Rough figures, taken from calculations and perturbed at random

[approximate HSE06] baddeleyite-type HfO2, S_{O}–C_{O} center (remark: a level of C_O–S_O may be missing): E_b (positive means attraction) for C_{O}^0 + S_{O}^0 -> (C_{O}-S_{O})^0 = 2.41 eV